Estimated by a model fitted to DFT

Im-3m V(110) on Pnnm RuSb2(101)
functional: ML-estimated r²SCAN+rVV10
remark: this method failed a lab check: work of separation
work per unit area to separate the interface into two free surfaces: 3.6 J/m^2